crystal  theory  remark  ideal work of separation [J/m²]
TiSi2(010) (C54 type) covered by Cu(111)  ML-r2SCAN+rVV10  this method failed a lab check  3.07
orthorhombic perovskite-structured LaScO3(010) covered by Pb(001)  ML-r2SCAN+rVV10  this method failed a lab check  0.94
Cu(001) on ZnTiO3(0001) (ilmenite structure)  ML-r2SCAN+rVV10  this method failed a lab check  1.19
Ti-terminated tetragonal perovskite-structured PbTiO3(100) covered by NiAl(110)  ML-r2SCAN+rVV10  this method failed a lab check  1.27